ML-GGA-PBEsol gives V3Cr9C4S4 (space group Amm2) a bulk modulus K of 225 GPa.
ML-r²SCAN gives copper nickel palladium selenide (CuNiPdSe4) (space group Imma) a bulk modulus K of 89 GPa.
ML-r²SCAN predicts that ClBeAsS3 (space group P21) has a bulk modulus K of 14.3 GPa.
ML-r²SCAN predicts that LiBaNi intermetallic (space group Pnma) has a bulk modulus K of 22.8 GPa.